ML-r2SCAN gives Sn2Au2Ca (C2/m) an estimated energy gap of 0.00 eV.

ML-r2SCAN predicts that GaPt/a-Al2O3 (remark: a learned potential made the glass) has an unrelaxed W_sep of 1.06 J/m².

ML-HSE06+SOC gives the junction between GaN and InN on a (0001) GaN substrate (remark: this method failed a lab check) a conduction band offset ΔE_c (positive if lower in GaN) of -1.37 eV.

ML-vdW-DF-cx predicts that SnAg3Te4 (I-42m) has a formation energy from the elements of -0.02 eV per atom.